Machine-learning estimates, not calculations

formula  space group  case  method  remark  result
alpha-quartz SiO2  P3221  Te on the O sublattice with an empty Si lattice site as its nearest neighbour  ML-predicted HSE06  -  binding energy (positive if they attract) (Fermi level at the conduction band's bottom) 2.2 eV
Si-I  -  Ag in place of one Si atom paired with a Cl interstitial  ML-HSE06  shallow levels aren't counted  transition level below conduction band (0/-1) 0.24 eV
Hf0.5Zr0.5O2 in hafnia's polar orthorhombic form, with Hf and Zr in alternate (001) planes  -  complex of Fe occupying one Zr site and a single C atom replacing Hf at nearest-neighbour separation  ML-predicted HSE06  shallow levels aren't counted  energy of the -1/-2 transition above the valence band top 3.12 eV
4H-SiC  -  Cl on the C sublattice as a nearest neighbour of Au at a site normally held by C  surrogate HSE06  shallow levels aren't counted  transition level above valence band (-1/-2) 2.97 eV
monoclinic HfO2  -  Na interstitial and the Ti-on-Hf substitution side by side  estimated HSE06  shallow levels aren't counted  +2/+1 level, VBM-referenced 0.23 eV
germanium  -  B substituting for Ge next to a F atom at an interstitial site  estimated HSE06  shallow levels aren't counted  0/-2 transition level relative to the CBM (downward) 0.17 eV
2H-AlN  -  Ga in place of one Al atom paired with an extra, interstitial K atom  ML-predicted HSE06  -  defect-pair binding energy for Ga_Al(0) + K_i(+1) → Ga_Al–K_i(+1) 0.1 eV
cubic Y2O3  Ia-3  one Ti atom in place of a host Y atom with a single Ge atom replacing Y as its nearest neighbour  ML-HSE06  shallow levels aren't counted  transition level above valence band (+3/+2) 0.14 eV